Within ML-r²SCAN+rVV10, RuAl(110) on a tugarinovite-type WO₂(111) substrate (remark: this method failed a lab check) is found to have a Young's contact angle of 100 °.
Within ML-r²SCAN+rVV10, Tl(0001) on an orthorhombic perovskite-type CaSnO₃(001) substrate (remark: this method failed a lab check) is found to have a Young's contact angle of 48 °.
Cd(0001) on an anti-rutile-type Ti₂N(101) substrate was studied in ML-r²SCAN+rVV10 (remark: this method failed a lab check), where its Young's contact angle equals 0 °.
Al(111) on a rock salt-type TaC(001) substrate was studied in ML-r²SCAN+rVV10 (remark: this method failed a lab check), where its Young's contact angle equals 26 °.
Tl(0001) on a berlinite-type AlPO₄(101̄2) substrate was studied in ML-r²SCAN+rVV10 (remark: this method failed a lab check), where its Young's contact angle equals 116 °.
Within ML-r²SCAN+rVV10, Ga(010) on a ζ-Fe2N-type Mo₂C(101) substrate (remark: this method failed a lab check) is found to have a Young's contact angle of 0 °.
Al(111) on a MnP-type PtSi(011) substrate was studied in ML-r²SCAN+rVV10 (remark: this method failed a lab check), where its Young's contact angle equals 19 °.
CoAl(110) on a tugarinovite-type MoO₂(100) substrate was studied in ML-r²SCAN+rVV10 (remark: this method failed a lab check), where its Young's contact angle equals 107 °.
La(001) on TiN(001) (rock salt structure) was studied in ML-r²SCAN+rVV10 (remark: this method failed a lab check), where its Young's contact angle equals 3 °.
Rh(111) on a C(111) (diamond type) substrate was studied in ML-r²SCAN+rVV10 (remark: this method failed a lab check), where its Young's contact angle equals 91 °.
Ru(0001) on a rock salt-type VC(001) substrate was studied in ML-r²SCAN+rVV10 (remark: this method failed a lab check), where its Young's contact angle equals 82 °.
Within ML-r²SCAN+rVV10, TiAl(101) on a rock salt-type LiF(001) substrate (remark: this method failed a lab check) is found to have a Young's contact angle of 146 °.
Zn(0001) on RuO2(110) (rutile structure) was studied in ML-r²SCAN+rVV10 (remark: this method failed a lab check), where its Young's contact angle equals 1 °.
Ag(001) on a SiO₂(111) (α-cristobalite type) substrate was studied in ML-r²SCAN+rVV10 (remark: this method failed a lab check), where its Young's contact angle equals 122 °.
Sb(0001) on a lithiophosphate-type Li₃PO₄(010) substrate was studied in ML-r²SCAN+rVV10 (remark: this method failed a lab check), where its Young's contact angle equals 102 °.
Ba(110) on YF3(111) (β-YF3 structure) was studied in ML-r²SCAN+rVV10 (remark: this method failed a lab check), where its Young's contact angle equals 38 °.
Within ML-r²SCAN+rVV10, Zn(0001) on B-ended MgB2(0001) (aluminium diboride structure) (remark: this method failed a lab check) is found to have a Young's contact angle of 0 °.
Within ML-r²SCAN+rVV10, TiAl(101) on SnO(001) (litharge structure) (remark: this method failed a lab check) is found to have a Young's contact angle of 114 °.
Pt(001) on BaO-ended BaTiO3(001) (cubic perovskite structure) was studied in ML-r²SCAN+rVV10 (remark: this method failed a lab check), where its Young's contact angle equals 127 °.
CuZn(110) on an orthorhombic perovskite-type LaInO₃(001) substrate was studied in ML-r²SCAN+rVV10 (remark: this method failed a lab check), where its Young's contact angle equals 100 °.
Within ML-r²SCAN+rVV10, Sn(100) on a zircon-type HfSiO₄(101) substrate (remark: this method failed a lab check) is found to have a Young's contact angle of 73 °.
Within ML-r²SCAN+rVV10, CuAu(101) on a wurtzite-type ZnO(112̄0) substrate (remark: this method failed a lab check) is found to have a Young's contact angle of 96 °.
Pd(001) on Li2O(111) (antifluorite structure) was studied in ML-r²SCAN+rVV10 (remark: this method failed a lab check), where its Young's contact angle equals 123 °.
Within ML-r²SCAN+rVV10, Pd(111) on a ruthenium diboride-type OsB₂(210) substrate (remark: this method failed a lab check) is found to have a Young's contact angle of 14 °.
Pd(001) on a V-terminated A15-type V₃Si(111) substrate was studied in ML-r²SCAN+rVV10 (remark: this method failed a lab check), where its Young's contact angle equals 0 °.
Within ML-r²SCAN+rVV10, TiN(001) on a Mo-terminated tungsten carbide-type MoC(0001) substrate (remark: this method failed a lab check) is found to have a Young's contact angle of 60 °.
Ag(111) on Bi2O3(010) (bismite structure) was studied in ML-r²SCAN+rVV10 (remark: this method failed a lab check), where its Young's contact angle equals 122 °.
Pb(001) on a SiO₂(101) (α-cristobalite type) substrate was studied in ML-r²SCAN+rVV10 (remark: this method failed a lab check), where its Young's contact angle equals 125 °.
Au(111) on an Al-terminated 211 MAX-type Ti₂AlN(0001) substrate was studied in ML-r²SCAN+rVV10 (remark: this method failed a lab check), where its Young's contact angle equals 1 °.
Within ML-r²SCAN+rVV10, Co(0001) on SrO(001) (rock salt structure) (remark: this method failed a lab check) is found to have a Young's contact angle of 127 °.
Within ML-r²SCAN+rVV10, TiAl(101) on a MnP-type PdSi(111) substrate (remark: this method failed a lab check) is found to have a Young's contact angle of 57 °.
Within ML-r²SCAN+rVV10, Tl(0001) on a fluorite-type SrF₂(110) substrate (remark: this method failed a lab check) is found to have a Young's contact angle of 105 °.